Neural-network predictions for known or invented materials

ML-r2SCAN+rVV10 predicts that amorphous Hf0.47Ga0.43Ta0.1O1.835 (remark: a learned potential made the glass) has a modulus of elasticity of 126 GPa. ML-r2SCAN+rVV10 predicts that amorphous Ag49In20S31 (remark: a learned potential made the glass) has a modulus of elasticity of 47.2 GPa. ML-r2SCAN+rVV10 gives amorphous Al0.56Hf0.24La0.2O1.62 (remark: a learned potential made the glass) a modulus of elasticity of 123 GPa. ML-r2SCAN+rVV10 gives amorphous Si56N38H6 at 2.552 g/cm³ (remark: a learned potential made the glass) a modulus of elasticity of 162 GPa. ML-r2SCAN+rVV10 gives amorphous Ge26Si24Te50 (remark: a learned potential made the glass) a modulus of elasticity of 28.0 GPa. ML-r2SCAN gives B23Co64Zr13 glass (remark: a learned potential made the glass; the modulus is about 15% above a fully relaxed glass's) a modulus of elasticity of 173 GPa. ML-r2SCAN+rVV10 gives amorphous Al0.82La0.12Hf0.06O1.53 (remark: a learned potential made the glass) a modulus of elasticity of 136 GPa. ML-r2SCAN gives amorphous Si46Zr54 (remark: a learned potential made the glass; the modulus is about 15% above a fully relaxed glass's) a modulus of elasticity of 143 GPa. ML-r2SCAN+rVV10 gives amorphous Zr85Y12In3 oxide (remark: a learned potential made the glass) a modulus of elasticity of 137 GPa. ML-r2SCAN+rVV10 predicts that amorphous Sn0.49Hf0.23Zn0.23Ge0.05O1.77 (remark: a learned potential made the glass) has a modulus of elasticity of 124 GPa. ML-r2SCAN+rVV10 predicts that amorphous Al95Si5 oxide (remark: a learned potential made the glass) has a modulus of elasticity of 159 GPa. ML-r2SCAN+rVV10 predicts that Fe glass (ρ = 3.674 g/cm³) (remark: a learned potential made the glass) has a modulus of elasticity of 417 GPa. ML-r2SCAN+rVV10 predicts that amorphous Si0.39Al0.34Ca0.27O1.56 (remark: a learned potential made the glass) has a modulus of elasticity of 82 GPa. ML-r2SCAN+rVV10 predicts that amorphous In0.53Al0.47O1.5 (remark: a learned potential made the glass) has a modulus of elasticity of 122 GPa. ML-r2SCAN gives Fe0.8P0.1Ti0.1 glass (remark: a learned potential made the glass; the modulus is about 15% above a fully relaxed glass's) a modulus of elasticity of 141 GPa. ML-r2SCAN+rVV10 gives amorphous Ge23S9Te68 (remark: a learned potential made the glass) a modulus of elasticity of 19.6 GPa.